Output of a DFT surrogate for real and hypothetical materials.

MgGeAl₂ in I4/mmm was studied in ML-r2SCAN meta-GGA, where its magnetization M equals 0.000 Bohr magnetons per atom.
ordered K₀.₅Na₀.₅NO₃ in I4̄2d was studied in ML-r2SCAN meta-GGA, where its magnetization M equals 0.000 Bohr magnetons per atom.
Within ML-r2SCAN meta-GGA, BaSc2O2 in I4/mmm is found to have a magnetization M of 0.002 Bohr magnetons per atom.
Within ML-r2SCAN meta-GGA, Ba4Gd3Am5O20 in I4/mmm is found to have a magnetization M of 0.875 Bohr magnetons per atom.